Surrogate-model predictions

Task: estimate the estimated r2SCAN+rVV10 result for cubic Nb3Pt(111) deposited on hexagonal Sr(10-10).
Answer: W_sep 2.31 J m-2

Task: estimate the estimated r2SCAN+rVV10 result for α-Pa(110) deposited on monoclinic HfSe3(101) (remark: this method failed a lab check: work of separation).
Answer: W_sep 2.92 J m-2

Task: estimate the estimated r2SCAN+rVV10 result for CsCl-type TmTl(110) deposited on tetragonal SrMoO4(001) (remark: this method failed a lab check: work of separation).
Answer: W_sep 1.38 J m-2

Q: What does estimated r2SCAN+rVV10 give for rock-salt LaBi(100) deposited on cubic Ag2O(110) (remark: this method failed a lab check: work of separation)?
A: The W_sep is 1.77 J m-2.

Task: estimate the estimated r2SCAN+rVV10 result for a CuPd(110) coating on W-terminated WC(0001) (tungsten carbide structure) (remark: this method has passed no lab check, and failed one on pairs that react).
Answer: W_sep 4.57 J m-2

Q: What does estimated r2SCAN+rVV10 give for Pmn21 Te2SO7(010) on Fm-3m Li3Sb(100)?
A: The W_sep is 0.99 J m-2.

Q: What does estimated r2SCAN+rVV10 give for WC-type ZrTe(10-11) deposited on rhombohedral RbLaO2(0001) (remark: this method failed a lab check: work of separation)?
A: The W_sep is 0.25 J m-2.

Task: estimate the estimated r2SCAN+rVV10 result for hexagonal MoSe2(0001) deposited on α-BiTaO4(010).
Answer: W_sep 0.27 J m-2

Q: What does estimated r2SCAN+rVV10 give for Pm-3m CuAu3(100) on I4/m Ti5Te4(110)?
A: The W_sep is 1.4 J m-2.

Task: estimate the estimated r2SCAN+rVV10 result for cubic LaNi2(111) deposited on trigonal Co2AlSi2(11-20).
Answer: W_sep 2.42 J m-2

Task: estimate the estimated r2SCAN+rVV10 result for R-3m RbPrSe2(10-11) on Fm-3m CsF(100).
Answer: W_sep 0.23 J m-2

Task: estimate the estimated r2SCAN+rVV10 result for orthorhombic Si2N2O(110) deposited on rhombohedral BaNiF6(10-10).
Answer: W_sep 1.78 J m-2

Q: What does estimated r2SCAN+rVV10 give for cubic AuZn(110) deposited on cubic FeSi(110) (remark: this method failed a lab check: work of separation)?
A: The W_sep is 2.77 J m-2.

Q: What does estimated r2SCAN+rVV10 give for zircon-type YVO4(100) deposited on tetragonal HgCdTe2(100) [zincblende (110)]?
A: The W_sep is 0.59 J m-2.

Task: estimate the estimated r2SCAN+rVV10 result for Fm-3m Ni(111) on Cmcm ZrSi2(010).
Answer: W_sep 4.75 J m-2

Task: estimate the estimated r2SCAN+rVV10 result for Pu2C3-type Y2C3(100) deposited on cubic InP(100) (remark: this method failed a lab check: work of separation).
Answer: W_sep 2.22 J m-2

Q: What does estimated r2SCAN+rVV10 give for tetragonal Hf5Te4(110) deposited on trigonal Sb2Te(0001)?
A: The W_sep is 0.58 J m-2.

Task: estimate the estimated r2SCAN+rVV10 result for tetragonal Ir3Si(101) deposited on zircon-type NbBO4(110) (remark: this method failed a lab check: work of separation).
Answer: W_sep 1.84 J m-2

Task: estimate the estimated r2SCAN+rVV10 result for fcc Al(100) deposited on tetragonal TmOI(001) (remark: this method failed a lab check: work of separation).
Answer: W_sep 0.3 J m-2

Task: estimate the estimated r2SCAN+rVV10 result for cubic CsPbBr3(110) deposited on rock-salt KH(100).
Answer: W_sep 0.28 J m-2

Task: estimate the estimated r2SCAN+rVV10 result for cubic BaMoO3(110) deposited on bcc Ta(100).
Answer: W_sep 3.02 J m-2

Task: estimate the estimated r2SCAN+rVV10 result for monoclinic SrGa4O7(001) deposited on tetragonal SnO2(100).
Answer: W_sep 1.66 J m-2

Q: What does estimated r2SCAN+rVV10 give for P63/mmc PtSb(10-10) on P6/mmm YB2(11-20)?
A: The W_sep is 2.02 J m-2.

Task: estimate the estimated r2SCAN+rVV10 result for cubic Nb3Ge(110) deposited on hexagonal Pt2B(0001).
Answer: W_sep 4.55 J m-2